Predictions of a model fitted to DFT

crystal & space group & system & functional & remark & result \\
\hline
NiFe$_{2}$SiO$_{6}$ & P$\bar{1}$ & - & ML-r2SCAN+U & - & estimated band-gap energy 2.14 eV \\
Rb$_{6}$Na$_{5}$Pu$_{2}$F$_{19}$ & P$\bar{1}$ & - & ML-r²SCAN & - & static relative permittivity 7.1 \\
YRhC$_{4}$(041) slab & Pbam & - & ML-r²SCAN & - & surface formation energy 1.07 J/m² \\
TiLu$_{2}$C$_{2}$ & C2/c & - & ML-r²SCAN & - & electrical resistivity at 300 K 44.3 μΩ cm \\
TiN(001) in contact with molybdite-structured MoO$_{3}$(100) & - & - & ML-r2SCAN+rVV10 with HSE06 band edges & - & electron Schottky barrier 0.37 eV \\
LiTcO4 & I-4 & (112) surface & an ML model of the study of adsorption in HSE06+D4 (starting from r2SCAN's structures) & - & hydrogen adsorption energy E$_{ads}$ at the HSE06-D4 level -0.30 eV \\
P4/mmm NbRu(111) deposited on P$\bar{3}$m1 BaMg$_{2}$P$_{2}$(0001) & - & - & ML-r2SCAN+rVV10 with HSE06 band edges & this method failed a lab check & electron Schottky barrier 0.26 eV \\
non-crystalline Al$_{0.75}$Ca$_{0.17}$B$_{0.08}$O$_{1.27}$N$_{0.1}$ & - & - & ML-r²SCAN & a learned potential made the glass & static dielectric constant 8.9 \\